Calculated results with some random noise added

| crystal | space group | case | theory | remark | result |
|---|---|---|---|---|---|
| monoclinic HfO$_2$ | #14 | nearest-neighbor W$_{\mathrm{Hf}}$–V$_{\mathrm{Hf}}$ pair | approximate HSE06 hybrid DFT | W_Hf–v_Hf can rearrange into a lower defect; v_Hf(-4) may not be converged | pairing energy (positive = bound) for W$_{\mathrm{Hf}}^{+}$ + V$_{\mathrm{Hf}}^{4-}$ -> (W$_{\mathrm{Hf}}$-V$_{\mathrm{Hf}}$)$^{3-}$ 1.14 eV |
| 4H-CSi | #186 | nearest-neighbor Si$_{\mathrm{C}}$–H$_{\mathrm{i}}$ pair | approximate HSE06 hybrid DFT | - | pairing energy (positive = bound) for Si$_{\mathrm{C}}^{0}$ + H$_{\mathrm{i}}^{-}$ -> (Si$_{\mathrm{C}}$-H$_{\mathrm{i}}$)$^{-}$ 0.16 eV |